Task: estimate the ML-r2SCAN result for K2BeTeS (space group P21).
Answer: electron density of states mass 0.6 m_e

Q: What does ML-r²SCAN+rVV10 give for C22H30N12NiO8 (space group P-1)?
A: The electron density of states mass is 8 m_e.

Q: What does ML-r²SCAN+rVV10 give for Ge28H22N4O2 (space group P-1)?
A: The electron density of states mass is 1.5 m_e.

Q: What does ML-r²SCAN+rVV10 give for C8HFrN4O2 (space group P-1)?
A: The electron density of states mass is 6 m_e.

Task: estimate the ML-r2SCAN result for NaAcSnO4 (sodium actinium tin oxide) (space group I4mm).
Answer: electron density of states mass 0.4 m_e

Q: What does ML-r²SCAN+rVV10 give for Si3(P2O7)2 (space group P-1)?
A: The electron density of states mass is 2.5 m_e.

Q: What does ML-r2SCAN give for Cs2RbCaH5 (space group Pm-3m)?
A: The electron density of states mass is 1.2 m_e.

Task: estimate the ML-r²SCAN+rVV10 result for RbAlBr4 (rubidium aluminum bromide) (space group Pnna).
Answer: electron density of states mass 0.3 m_e

Q: What does ML-r²SCAN+rVV10 give for C8H10N2O3 (space group Cc)?
A: The electron density of states mass is 7 m_e.

Q: What does ML-r2SCAN give for Ba2LuNb2BCl2O9 (space group P-1)?
A: The electron density of states mass is 4 m_e.

Q: What does ML-r²SCAN+U give for Rb3La2CeO6 (space group C2/m)?
A: The electron density of states mass is 0.9 m_e.

Task: estimate the ML-r2SCAN result for TeO2Br2 (space group Pnma).
Answer: electron density of states mass 1.5 m_e

Task: estimate the ML-r²SCAN+rVV10 result for the Rb-Pb-Sn compound Rb2PbSn (space group C2/c).
Answer: electron density of states mass 0.9 m_e

Q: What does ML-r²SCAN+rVV10 give for K2CaEuSb2 (potassium calcium europium antimonide) (space group P-4m2)?
A: The electron density of states mass is 0.6 m_e.

Q: What does ML-r2SCAN give for K3Sr2UO6 (potassium strontium uranium oxide) (space group C2/m)?
A: The electron density of states mass is 7 m_e.

Task: estimate the ML-r2SCAN result for Y3LaSe6 (yttrium lanthanum selenide) (space group P21/m).
Answer: electron density of states mass 0.8 m_e

Q: What does ML-r2SCAN give for PbYAuS3 (lead yttrium gold sulfide) (space group Cmcm)?
A: The electron density of states mass is 1.1 m_e.

Q: What does ML-r²SCAN+U give for BaYW4O11 (barium yttrium tungsten oxide) (space group P212121)?
A: The electron density of states mass is 8 m_e.

Task: estimate the ML-r2SCAN result for HfZr7Ti4O24 (space group I-4m2).
Answer: electron density of states mass 3 m_e

Q: What does ML-r2SCAN give for Ir(SO3)2 (space group P21/c)?
A: The electron density of states mass is 7 m_e.

Q: What does ML-r2SCAN give for K2AsOF5 (space group I4mm)?
A: The electron density of states mass is 0.8 m_e.

Q: What does ML-r2SCAN give for Ba3Lu2IrO9 (space group P-31m)?
A: The electron density of states mass is 3 m_e.

Q: What does ML-r²SCAN+rVV10 give for C14H32I4P2S2 (space group P-1)?
A: The electron density of states mass is 5 m_e.

Task: estimate the ML-r2SCAN result for CsTaN2 (cesium tantalum nitride) (space group I-42d).
Answer: electron density of states mass 1.0 m_e